These calculated values have been blurred a little, so none is exact

We ran approximate r²SCAN on Ta migration by the interstitial mechanism in HfSiO4 (I41/amd) (zircon-type, charge +2, unpaired electrons: 1) and found that its migration energy (E_m) parallel to [0 0 1] is 0.07 eV.

We ran approximate HSE on Zr on La's site next to a vacancy of La in hexagonal La2O3 (P-3m1) (remark: the host may rearrange around Zr_La–v_La(-4); Zr_La–v_La(-4) may not be converged) and found that its transition level ε(-4/-3) measured from the VBM is 5.27 eV.

When P on Si's site next to interstitial H in Si2N2O (Cmc21) is calculated with approximate HSE (remark: some electrons of P_Si–H_i(-4) may be the host's own; P_Si–H_i(-4) may not be converged; the host may rearrange around P_Si–H_i(-4); some electrons of P_Si(-3) may be the host's own), the binding energy E_b (isolated defects minus complex) for (P_Si–H_i)^{-4} from P_Si^{-3} + H_i^{-1} is -0.2 eV.

We ran approximate HSE on Zr_i diffusion in zinc blende boron arsenide (net charge 0) and found that its migration energy (E_m) for three-dimensional transport is 2.24 eV.